# Estimates from a network trained on simulations for possibly hypothetical materials

With ML-r2SCAN meta-GGA, we obtain for the (0001) Nb₂O₃ surface (P6₃/mmc) a work function of 5.98 eV. Calculations on N on O's site in GeO2 (P42/mnm) with ML-r2SCAN meta-GGA (remark: further charges may be stable) yield a transition level above valence band (0/-1) of 2.26 eV. Calculations on Nb₄Fe₃Ru (P4/mmm) with ML-r2SCAN meta-GGA yield a bulk modulus of 193 GPa. With ML-r2SCAN meta-GGA, we obtain for Na₆HCl₅ (C2/m) an energy of formation of -1.80 eV per atom. Calculations on Pb₂CdO₂I₂ (C2/m) with ML-r²SCAN+rVV10 (remark: without LO-TO splitting) yield a top optical phonon of 479 cm⁻¹. Calculations on BaSrThNiO₆ (Cmce) with ML-r2SCAN meta-GGA (remark: without LO-TO splitting) yield a top optical phonon of 700 cm⁻¹. Calculations on Li₆Ni₃In₅GaO₁₅ (C2/c) with ML-r2SCAN meta-GGA yield a shear modulus of 73 GPa. Calculations on Sr₃GaAlGe₂ (Imm2) with ML-r2SCAN meta-GGA yield a bulk modulus of 44.8 GPa. Calculations on NiCu₁₄Si (Amm2) with ML-r2SCAN meta-GGA yield a resistivity at 300 K of 6.3 μΩ cm. Calculations on Ti₄Al₄Ga₂Fe₅ (Immm) with ML-r2SCAN meta-GGA yield a bulk modulus of 126 GPa. With ML-r²SCAN+rVV10, we obtain for the (10-11) K₂TlSbI₆ surface (R3) (from the bulk band edges) an ionization potential of 5.53 eV. Calculations on Mg₂Ir₅GaB₂ (P4/mbm) with ML-r2SCAN meta-GGA yield a plasma frequency of 4.59 eV. With ML-r2SCAN meta-GGA, we obtain for the Ag(I) alloy at 800 K a free energy of segregation to grain boundaries of -0.60 eV. With ML-DD-RSH-CAM, we obtain for the Sr_Sn defect in SrSnO₂ (Pbca) (remark: further charges may be stable) a transition level above valence band (0/-1) of 2.98 eV. With ML-HSE06 on a learned potential's paths, we obtain for beryllium vacancy (Vac_Be) diffusion in K₂Be₅Ga₅Ag₃O₁₅ (R3m) (ion charge: 2, path: the easiest) a migration barrier of 1.90 eV. With ML-r2SCAN meta-GGA, we obtain for CaAsN (P622) (remark: without LO-TO splitting) a top optical phonon of 1054 cm⁻¹.